Sr-ended SrHfO<sub>3</sub>(101) with a Fe(110) overlayer | ML-r2SCAN+rVV10 with HSE06 band edges | φ<sub>Bn</sub>: 1.97 eV
MgVO2 (space group Amm2) | ML-DFT-HSE06 | electronic part of the relative permittivity (ε<sub>el</sub>): 4.21
Ir<sub>3</sub>OsP<sub>3</sub>Te<sub>3</sub>Se<sub>2</sub> (space group R3) | ML-r2SCAN+rVV10 (remark: without LO-TO splitting) | highest optical phonon frequency at Γ: 385 cm-1
CuInSi4P4 (space group P1) | ML-HSEsol (remark: without LO-TO splitting) | highest optical phonon frequency at Γ: 516 cm-1
PbTiO<sub>3</sub>/KNbO<sub>3</sub> (substrate: Sr<sub>0.5</sub>Pb<sub>0.5</sub>Zr<sub>0.25</sub>Ti<sub>0.75</sub>O<sub>3</sub>(001)) | an ML model of a dielectric-dependent hybrid + SOC (remark: this method failed a lab check) | conduction band offset of KNbO<sub>3</sub> with respect to PbTiO<sub>3</sub>: -0.47 eV
DyMn<sub>10</sub>Al<sub>11</sub>Ga<sub>3</sub>Pd<sub>12</sub> (space group P4/mmm) | ML-DFT-r2SCAN | bulk modulus B<sub>0</sub>: 122 GPa
AcSmI<sub>6</sub> (space group Pc), (0 1 0) surface, from the bulk band edges | ML-DFT-HSE06 (remark: 4f levels left out) | VBM depth below vacuum: 6.93 eV
MnNb<sub>3</sub>Se<sub>6</sub> (space group P6<sub>3</sub>22) | ML-DFT-r2SCAN | bulk modulus B<sub>0</sub>: 66 GPa